{"compound": "KSrCeSbO6(100) slab", "space_group": "No. 216", "method": "ML-r2SCAN meta-GGA", "surface energy [J/m²]": 1.05}
{"compound": "NiPdCu(001) slab", "space_group": "No. 107", "method": "ML-RPBE", "surface energy [J/m²]": 1.30}
{"compound": "BaCdBi2(101) slab", "space_group": "No. 139", "method": "ML-DFT (PBEsol)", "surface energy [J/m²]": 0.50}
{"compound": "TeI3Cl(010) slab", "space_group": "No. 31", "method": "ML-r2SCAN+rVV10", "surface energy [J/m²]": 0.13}
{"compound": "Th10Sn3O26(110) slab", "space_group": "No. 13", "method": "ML-r2SCAN meta-GGA", "surface energy [J/m²]": 1.21}
{"compound": "LaRu2Si10(110) slab", "space_group": "No. 63", "method": "ML-r2SCAN meta-GGA", "surface energy [J/m²]": 1.28}
{"compound": "CoNiGe(130) slab", "space_group": "No. 63", "method": "ML-r2SCAN meta-GGA", "surface energy [J/m²]": 1.41}
{"compound": "N4P2F12(100) slab", "space_group": "No. 14", "method": "ML-r2SCAN+rVV10", "surface energy [J/m²]": 0.12}
{"compound": "Ir9AgSb2", "space_group": "P4/mmm", "system": "(001) surface", "method": "ML-DFT (PBEsol)", "surface energy [J/m²]": 1.23}
{"compound": "LaMgGa(0001) slab", "space_group": "No. 189", "method": "ML-r2SCAN meta-GGA", "surface energy [J/m²]": 1.15}
{"compound": "Y4Pd2Ti5(010) slab", "space_group": "No. 55", "method": "ML-r2SCAN meta-GGA", "surface energy [J/m²]": 1.30}
{"compound": "Hf21P8C4(110) slab", "space_group": "No. 15", "method": "ML-r2SCAN meta-GGA", "surface energy [J/m²]": 1.99}